Co$_{12}$Er$_2$P$_7$ [P$\bar{6}$] by ML-r²SCAN -> least unscreened plasma energy over polarisations 1.09 eV
CoGa$_2$In$_9$ [P4/mmm] by ML-r²SCAN -> least unscreened plasma energy over polarisations 5.15 eV
V$_3$W [Pmmn] by ML-r²SCAN -> least unscreened plasma energy over polarisations 4.59 eV
Al$_3$CdLuTa$_6$V$_3$ [P4/mmm] by ML-r²SCAN -> least unscreened plasma energy over polarisations 1.82 eV
Be$_2$InPdY [Imm2] by ML-r²SCAN -> least unscreened plasma energy over polarisations 4.62 eV
ordered W$_{0.9375}$Mo$_{0.0625}$B [C2] by ML-r²SCAN -> least unscreened plasma energy over polarisations 4.29 eV
Ti4Mo3 [R-3] by ML-r²SCAN -> least unscreened plasma energy over polarisations 3.15 eV
Hf$_2$PdPt$_3$ [Pmm2] by ML-r²SCAN -> least unscreened plasma energy over polarisations 3.66 eV
CaPd$_4$Te$_2$ [P6$_3$/mcm] by ML-r²SCAN -> least unscreened plasma energy over polarisations 2.82 eV
Ce$_2$In$_8$Rh [P4/mmm] by ML-r²SCAN -> least unscreened plasma energy over polarisations 2.41 eV
B$_8$HfIr$_6$Ti [P6$_3$/m] by ML-r²SCAN -> least unscreened plasma energy over polarisations 2.09 eV
Co$_6$FePd$_2$SiZn$_2$ [P$\bar{3}$m1] by ML-r²SCAN -> least unscreened plasma energy over polarisations 4.07 eV
NbPtTa [Cmme] by ML-r²SCAN -> least unscreened plasma energy over polarisations 4.30 eV
Ge$_3$Nb$_6$Sc$_6$Si$_5$V$_2$ [P4mm] by ML-r²SCAN -> least unscreened plasma energy over polarisations 1.54 eV
Ga$_2$Pd$_9$Pt$_2$RhRuZr [P4/mmm] by ML-r²SCAN -> least unscreened plasma energy over polarisations 2.52 eV
ScHf5As6 [C2/m] by ML-r²SCAN -> least unscreened plasma energy over polarisations 4.81 eV
AuInLa [C2/m] by ML-r²SCAN -> least unscreened plasma energy over polarisations 2.96 eV
Co$_3$Ge$_4$Pd$_3$ [P$\bar{6}$m2] by ML-r²SCAN -> least unscreened plasma energy over polarisations 2.60 eV
Al$_3$Hf$_5$N [P6$_3$/mcm] by ML-r²SCAN -> least unscreened plasma energy over polarisations 2.11 eV
AsCo$_5$Nb [P4/mmm] by ML-r²SCAN -> least unscreened plasma energy over polarisations 2.43 eV
Os3Ti2 [C2/m] by ML-r²SCAN -> least unscreened plasma energy over polarisations 3.10 eV
CeGaZn$_2$ [Cmcm] by ML-r²SCAN -> least unscreened plasma energy over polarisations 2.28 eV
BiLuSb [Pnma] by ML-r²SCAN -> least unscreened plasma energy over polarisations 2.19 eV
Bi$_2$Sb$_3$TeY$_6$ [C2/m] by ML-r2SCAN+rVV10 -> least unscreened plasma energy over polarisations 2.98 eV